Machine-learning estimates, not calculations

Calculations on I4/mmm SrGa4(112) on F-43m CdSe(100) with ML-r²SCAN+rVV10 (remark: this method failed a lab check: work of separation) yield a work of separation W_sep of 1.02 J m⁻². Calculations on SrTl (110) grown on lanthanum fluoride selenide (10-12) with ML-r²SCAN+rVV10 (remark: this method failed a lab check: work of separation) yield a work of separation W_sep of 1.39 J m⁻².